Machine-learning estimates, not calculations

ML-r²SCAN+rVV10 predicts that Pm-3m YZn(100) on P4/nmm WO3(001) (remark: this method failed a lab check: work of separation) has a work of separation of 3.2 J/m^2. ML-r²SCAN+rVV10 gives a LaGa2(10-11)/CuInSe2(110) junction (remark: this method failed a lab check: work of separation) a work of separation of 1.3 J/m^2. ML-r²SCAN+rVV10 predicts that a V3Sb(100)/MgWO4(110) junction (remark: this method failed a lab check: work of separation) has a work of separation of 1.9 J/m^2. ML-r²SCAN+rVV10 predicts that Pbca HfO2(001) on Fm-3m RbI(100) has a work of separation of 0.5 J/m^2. ML-r²SCAN+rVV10 gives a cubic CdS(110)/Sb2Se3(100) junction a work of separation of 0.3 J/m^2. ML-r²SCAN+rVV10 gives a TbAsO4(110)/hexagonal GaN(10-10) junction a work of separation of 1.1 J/m^2. ML-r²SCAN+rVV10 predicts that an AuZn(110)/CdSnAs2(101) junction (remark: this method failed a lab check: work of separation) has a work of separation of 1.2 J/m^2. ML-r²SCAN+rVV10 predicts that P63/mmc AuSn(0001) on P63/mmc Zr3Al3C5(0001) has a work of separation of 2.2 J/m^2. ML-r²SCAN+rVV10 predicts that Pmmn Cu3Sn(100) on Fd-3m LaRh2(110) has a work of separation of 2.6 J/m^2. ML-r²SCAN+rVV10 gives a MgTe(10-10)/ZnP2(001) junction a work of separation of 0.5 J/m^2. ML-r²SCAN+rVV10 gives a Co2Si(001)/MgB2(10-11) junction a work of separation of 3.4 J/m^2. ML-r²SCAN+rVV10 predicts that a LaZn(110)/TlCl(110) junction (remark: this method failed a lab check: work of separation) has a work of separation of 1.2 J/m^2. ML-r²SCAN+rVV10 predicts that Pm-3m VIr3(110) on Pm-3m PrMg(100) has a work of separation of 4.2 J/m^2. ML-r²SCAN+rVV10 predicts that Fm-3m SrCl2(111) on R-3m YOF(0001) has a work of separation of 0.3 J/m^2. ML-r²SCAN+rVV10 predicts that a BaHI(001)/HgCdTe2(100) [zincblende (110)] junction has a work of separation of 0.1 J/m^2. ML-r²SCAN+rVV10 predicts that a Ba2Nb5O9(001)/Ir3Ge7(100) junction has a work of separation of 1.4 J/m^2. ML-r²SCAN+rVV10 gives a Gd2BiO2(101)/NiAl(111) junction a work of separation of 2 J/m^2. ML-r²SCAN+rVV10 gives a fcc Co(100)/CaO2H2(0001) junction (remark: this method failed a lab check: work of separation) a work of separation of 0.3 J/m^2. ML-r²SCAN+rVV10 gives Pm-3m FeNi3(110) on R-3m B(01-12) (remark: this method failed a lab check: work of separation) a work of separation of 4.4 J/m^2. ML-r²SCAN+rVV10 gives a CuAl2(110)/RuB2(001) junction a work of separation of 3.8 J/m^2. ML-r²SCAN+rVV10 predicts that an YPt3(110)/Zr5Ge3(10-10) junction has a work of separation of 4.9 J/m^2. ML-r²SCAN+rVV10 gives Pnna BiTaO4(010) on I41/amd TiO2(101) a work of separation of 0.3 J/m^2. ML-r²SCAN+rVV10 gives a Ba2TiO4(001)/FeSi2(110) junction a work of separation of 1.3 J/m^2. ML-r²SCAN+rVV10 predicts that a CaAgP(10-10)/Se(10-10) junction has a work of separation of 1 J/m^2.